Estimates from a network trained on simulations (not calculations).

Ca2Pt3O8 (space group R-3m), Cl on O's site
functional: ML-DD-RSH-CAM
remark: further charges may be stable
ε(+/0) − Ev: 1.86 eV

Sr2Zn2As3 (space group C2/m), S on As's site
functional: ML-DD-RSH-CAM
remark: further charges may be stable
ε(+/0) − Ev: 0.63 eV